Machine-learning estimates, not calculations

Compound & Method & Remark & Work of separation [J/m²] \\
\hline
Heusler Co2MnSn(111)/L12 Ni3Si(110) junction & estimated r²SCAN+rVV10 & - & 4.82 \\
tetragonal VNi3(101)/fcc Ac(111) junction & estimated r²SCAN+rVV10 & - & 3.48 \\
orthorhombic BaAg2(112)/monoclinic BaBiO3(111) junction & estimated r²SCAN+rVV10 & this method failed a lab check: work of separation & 2.01 \\
orthorhombic CaAg(010)/tetragonal Hf2Si(001) junction & estimated r²SCAN+rVV10 & - & 1.93 \\
MAX-phase Ti2GaN(10-11)/monoclinic Ga4GeO8(201) junction & estimated r²SCAN+rVV10 & this method failed a lab check: work of separation & 3.05 \\
cubic Mo3Si(111)/trigonal CaMg2Sb2(0001) junction & estimated r²SCAN+rVV10 & this method failed a lab check: work of separation & 2.05 \\
cubic SrMg(100)/tetragonal YSi2(001) junction & estimated r²SCAN+rVV10 & - & 1.94 \\
hexagonal LaGa2(0001)/rhombohedral HgIn(01-12) junction & estimated r²SCAN+rVV10 & - & 2.06 \\
tetragonal SrGa4(103)/cubic AuZn(110) junction & estimated r²SCAN+rVV10 & - & 1.73 \\
Co(0001) on a C40-structured VSi2(0001) substrate & estimated r²SCAN+rVV10 & this method has passed no lab check, and failed one on pairs that react & 4.43 \\
I41md NbP(101) on I4/mmm HfH2(101) & estimated r²SCAN+rVV10 & - & 2.84 \\
Fd-3m NdMg2(110) on Pca21 HfO2(110) & estimated r²SCAN+rVV10 & this method failed a lab check: work of separation & 1.98 \\
Ba(110) on a Pd-terminated delafossite-structured PdCoO2(0001) substrate & estimated r²SCAN+rVV10 & this method has passed no lab check, and failed one on pairs that react & 2.94 \\
R-3m Sb(0001) on Fm-3m Ag(110) & estimated r²SCAN+rVV10 & - & 1.01 \\
P-3m1 Ag2F(10-10) on Fd-3m Ge(110) & estimated r²SCAN+rVV10 & this method failed a lab check: work of separation & 1.79 \\
P6/mmm CoSn(20-21) on P63/mmc Ti2GaC(0001) & estimated r²SCAN+rVV10 & - & 3.97 \\